Machine-learning estimates, not calculations

We ran estimated HSE06 on Sn in place of one B atom beside F substituting for N in zinc-blende BN (remark: shallow levels aren't counted) and found that its thermodynamic +1/-1 level above the valence band is 4.41 eV.
When the nearest-neighbour pair of Ti on the Ga sublattice and one P atom in place of a host Ga atom in β-Ga2O3 is calculated with surrogate HSE06 (remark: shallow levels aren't counted), the location of ε(+3/+2) above the valence band edge is 2.91 eV.
We ran ML-estimated HSE06 on the nearest-neighbour configuration of a single Cr interstitial and substitutional I on the O site in bixbyite Sc2O3 (remark: shallow levels aren't counted) and found that its +1/0 ionization level above the VBM is 4.89 eV.
When Be on the Hf site beside Al in place of one Hf atom in HfZrO4 (Pc) (an ordered alloy) is calculated with ML-HSE06 (remark: shallow levels aren't counted), the -1/-3 ionization level above the VBM is 1.81 eV.
When the Y_Al-V_Al complex in θ-Al2O3 is calculated with surrogate HSE06 (remark: shallow levels aren't counted), the ε(+1/0) referenced to the valence band edge is 0.68 eV.
When the Cl-on-O substitution and a single F interstitial on neighbouring sites in rutile SnO2 is calculated with ML-HSE06 (remark: shallow levels aren't counted), the transition level above valence band (+3/+2) is 0.23 eV.
When the In vacancy directly beside an extra Li atom between lattice sites in bixbyite In2O3 is calculated with ML-estimated HSE06 (remark: shallow levels aren't counted), the ε(+2/+1) referenced to the valence band edge is 0.44 eV.
When Li on Al's site next to P on N's site in wurtzite AlN is calculated with ML-HSE06 (remark: shallow levels aren't counted), the (+3/+2) level measured from the valence band maximum is 1.17 eV.
When F on O's site next to interstitial Ni in rock-salt MgO is calculated with ML-estimated HSE06 (remark: shallow levels aren't counted), the +3/+2 ionization level above the VBM is 1.68 eV.
We ran surrogate HSE06 on the first-neighbour pair formed by Cr at an interstitial site and the C_i defect in 4H-SiC (remark: shallow levels aren't counted) and found that its 0/-1 level relative to the VBM is 2.82 eV.
We ran ML-estimated HSE06 on the nearest-neighbour pair of a single N interstitial and the Be-on-C substitution in C (Fd-3m) (remark: shallow levels aren't counted) and found that its transition level above valence band (-1/-2) is 5.08 eV.
We ran ML-predicted HSE06 on an interstitial N atom with the Li-on-Ga substitution as its nearest neighbour in wurtzite GaN (P63mc) (remark: shallow levels aren't counted) and found that its ε(+2/+1) − E_V is 0.57 eV.
We ran surrogate HSE06 on an interstitial N atom and Ni occupying one Zr site on neighbouring sites in monoclinic ZrO2 (P21/c) (remark: shallow levels aren't counted) and found that its ε(+4/+3) − E_V is 0.01 eV.
When As on O's site next to P on Ge's site in quartz-type GeO2 is calculated with ML-HSE06 (remark: shallow levels aren't counted), the energy of the +2/+1 transition above the valence band top is 1.67 eV.
When the In_Hf-Fe_i pair in monoclinic HfO2 is calculated with ML-predicted HSE06 (remark: shallow levels aren't counted), the transition level above valence band (+1/0) is 2.63 eV.
We ran ML-predicted HSE06 on Fe on Zn's site next to interstitial Cu in zinc-blende ZnSe (remark: shallow levels aren't counted) and found that its +1/-1 thermodynamic level (from VBM) is 2.31 eV.
When an interstitial H atom immediately neighbouring an interstitial Na atom in α-quartz SiO2 is calculated with ML-predicted HSE06 (remark: shallow levels aren't counted), the transition level above valence band (+2/0) is 3.68 eV.
When a complex of a Ga atom occupying a Si site and an extra, interstitial C atom in zinc-blende SiGe (F-43m) (an ordered alloy) is calculated with ML-predicted HSE06 (remark: shallow levels aren't counted), the 0/-1 level, VBM-referenced is 0.5 eV.
We ran estimated HSE06 on the Li_i-O_i complex in fluorite CeO2 (remark: shallow levels aren't counted) and found that its transition level for +2/+1 relative to the VBM is 0.73 eV.
We ran ML-estimated HSE06 on the Mg_Mo-Cu_i pair in bulk 2H-MoS2 (remark: shallow levels aren't counted) and found that its transition level above valence band (-1/-2) is 0.62 eV.
We ran ML-HSE06 on a nearest-neighbor pair of strontium in place of one tungsten atom and chlorine on the selenium site in bulk 2H-WSe2 (remark: shallow levels aren't counted) and found that its E(-1/-2) − E_VBM is 0.85 eV.
We ran ML-predicted HSE06 on the Be_Cu-S_O pair in cuprite Cu2O (remark: shallow levels aren't counted) and found that its transition level above valence band (+1/0) is 1.49 eV.
When a complex of S at a Si site and a Mn interstitial in diamond cubic Si (Fd-3m) is calculated with ML-HSE06 (remark: shallow levels aren't counted), the transition level for +1/0 relative to the VBM is 1.03 eV.
When a complex of the K interstitial and the vanadium interstitial in A-type lanthanum oxide is calculated with ML-predicted HSE06 hybrid DFT (remark: shallow levels aren't counted), the transition level above valence band (0/-1) is 5.02 eV.
When Pt in place of one Ge atom next to a Sr_Ge substitution in diamond-cubic Ge (Fd-3m) is calculated with ML-HSE06 (remark: shallow levels aren't counted), the -1/-2 charge-state transition energy above the VBM is 0.7 eV.
We ran estimated HSE06 on one C atom in place of a host Y atom and substitutional P on the O site side by side in bixbyite Y2O3 (remark: shallow levels aren't counted) and found that its E(+6/+4) − E_VBM is 1.51 eV.
When a complex of interstitial N and substitutional S on the P site at nearest-neighbour separation in zinc-blende InP is calculated with ML-predicted HSE06 (remark: shallow levels aren't counted), the +1/0 thermodynamic level (from VBM) is 0.28 eV.